crystal & symmetry & system & theory & remark & result \\
\hline
amorphous SiO2/HfO2 gate stack with NbO_x dipole layer & - & - & ML-r2SCAN & a learned potential made the glass; this method failed a lab check; the HfO2 is largely crystalline & threshold shift -0.238 V \\
Am2GeMoO8 & I-4 & - & ML-r2SCAN+U & - & mean electron effective mass 7.0 m_e \\
Ru & P63/mmc & isolated Pt solute atom & ML-r2SCAN & - & heat of solution from its element 0.10 eV \\
ZrW2 on a Cd2SeTe(001) substrate & - & - & ML-r2SCAN & - & interface energy 0.45 J/m² \\
V5Si3(100) (I4/mcm)/MgIn2O4(110) (Fd-3m) & - & - & ML-r2SCAN+rVV10 with HSE06 band edges & this method failed a lab check & electron barrier 0.05 eV \\
AuAsF6 & F-43m & (311)-oriented surface & ML-r2SCAN & - & ionization energy 7.84 eV \\
Dy2SiO5 & P-1 & - & ML-r2SCAN & - & shear modulus 66 GPa \\
La5Si2Sb2 & Cmce & neutral La vacancy, La-rich & ML-r2SCAN+rVV10 & - & formation energy 2.07 eV \\